Predictions of a model fitted to DFT for real and hypothetical materials:

Ti-Pt-Sn compound Ti$_{4}$Pt$_{5}$Sn$_{5}$ (space group No. 82) / ML-r2SCAN with spin–orbit coupling / CB spin-splitting coefficient α 0.131 eV Å
Ba$_{9}$Ga$_{5}$As$_{19}$ (barium gallium arsenide) (space group No. 57) / ML-r2SCAN with spin–orbit coupling / CB spin-splitting coefficient α 0.000 eV Å
Rb$_{2}$GeO$_{2}$S (space group No. 12) / ML-r2SCAN with spin–orbit coupling / CB spin-splitting coefficient α 0.000 eV Å
Ba2CeAlO6 (space group R-3m) / ML-r2SCAN with spin–orbit coupling / CB spin-splitting coefficient α 0.000 eV Å
K$_{6}$I$_{5}$Cl (space group No. 12) / ML-r2SCAN with spin–orbit coupling / CB spin-splitting coefficient α 0.000 eV Å
C14H14O2S (space group P-1) / ML-r2SCAN with spin–orbit coupling / CB spin-splitting coefficient α 0.000 eV Å
NaCs$_{5}$O$_{2}$Se (space group No. 123) / ML-r2SCAN with spin–orbit coupling / CB spin-splitting coefficient α 0.000 eV Å
CsGaSe$_{2}$ (cesium gallium selenide) (space group No. 119) / ML-r2SCAN with spin–orbit coupling / CB spin-splitting coefficient α 0.075 eV Å
Ca2(Se2O5)(SeO3) (space group P-1) / ML-r2SCAN with spin–orbit coupling / CB spin-splitting coefficient α 0.000 eV Å
Sr11Ga4As4Br16 (space group C2/m) / ML-r2SCAN with spin–orbit coupling / CB spin-splitting coefficient α 0.000 eV Å
Cs2CaThO4 (space group P2/m) / ML-r2SCAN with spin–orbit coupling / CB spin-splitting coefficient α 0.000 eV Å
LiTl$_{2}$ScCl$_{6}$ (lithium thallium scandium chloride) (space group No. 114) / ML-r2SCAN with spin–orbit coupling / CB spin-splitting coefficient α 0.151 eV Å